InGaN2 (space group I-42d), C on N's site; ML-r2SCAN with HSE06 band edges (remark: further charges may be stable); charge-state transition level (1-/0) referenced to the VBM 0.91 eV
AlGaN$_{2}$(000$\bar{1}$)–NiSi$_{2}$ interface; ML-r2SCAN with HSE06 band edges (remark: this method failed a lab check); Schottky barrier height for electrons 0.86 eV
Ti$_{4}$Cu$_{2}$Al$_{3}$C$_{3}$ (space group C2/c), migration of the Al vacancy, path: the easiest; ML-r2SCAN on a learned potential's paths; migration barrier 0.78 eV
4H-SiC/amorphous Ti$_{0.8}$Ba$_{0.2}$O$_{1.8}$ interface; ML-r2SCAN with hybrid band edges (remark: a learned potential made the glass; this method failed a lab check); ΔE$_{c}$ (Ti$_{0.8}$Ba$_{0.2}$O$_{1.8}$ relative to 4H-SiC) -0.24 eV
La$_{16}$Ga$_{12}$NiRh$_{3}$ (space group Pmc2$_{1}$); ML-DFT (r2SCAN); G-modulus 23.0 GPa
Ge(111)–VNi$_{2}$ interface; ML-r2SCAN with HSE06 band edges (remark: this method failed a lab check); Schottky barrier height for electrons 0.60 eV
Li$_{2}$BeIn$_{2}$Se$_{2}$Cl$_{6}$ (space group Pnnm); ML-HSE06+D3; predicted electronic band gap 3.47 eV
Bi$_{2}$Te$_{3}$(0001) [R$\bar{3}$m] on Ca$_{3}$SiO(110) [Pnma]; ML-r2SCAN+rVV10 with HSE06 band edges; valence-band offset (Bi$_{2}$Te$_{3}$ minus Ca$_{3}$SiO) -1.14 eV